Crystal	Symmetry	Case	Method	Remark	Result
junction between In₀.₇₅Ga₀.₂₅As₀.₁₈₇₅P₀.₈₁₂₅ and In₀.₁₈₇₅Al₀.₆₈₇₅Ga₀.₁₂₅P on a (001) GaAs substrate	-	-	ML-HSE06 with spin–orbit coupling	this method failed a lab check	conduction band step from In₀.₇₅Ga₀.₂₅As₀.₁₈₇₅P₀.₈₁₂₅ to In₀.₁₈₇₅Al₀.₆₈₇₅Ga₀.₁₂₅P 0.10 eV
AcNb₆Sn₄	P6̄m2, #187	-	ML-r²SCAN	-	shear modulus of elasticity 51 GPa
RbY2Te8As	P31m	-	ML-r²SCAN+rVV10 and PBEsol	-	εs 24.9
CsCrAs₂O₇	P2₁/c, #14	-	ML-r²SCAN+U	-	shear modulus of elasticity 40.1 GPa
MoS₃	P3₁21, #152	-	ML-HSE06	-	electronic dielectric constant 8.02
Pt₁₂In₃Al	P4/mmm, #123	-	ML-r²SCAN	-	bulk modulus 225 GPa
RbBaLi2P3	Pc	Li migration by the interstitial mechanism, charge: 2, path: the easiest	ML-r²SCAN on a learned potential's paths	-	Em 0.42 eV
Cu₇Al₂O₁₀	P1̄, #2	-	ML-r²SCAN+U+rVV10	-	shear modulus of elasticity 54 GPa